Machine-learning estimates, not calculations

film of Pm-3m NdCd(111) on Im-3m Ta(110) | surrogate r²SCAN+rVV10 | work of separation (WoS): 2.83 J/m2
film of P6$_{3}$/mmc Ti(0001) on Pm-3m TbMg(111) | surrogate r²SCAN+rVV10 | work of separation (WoS): 2.6 J/m2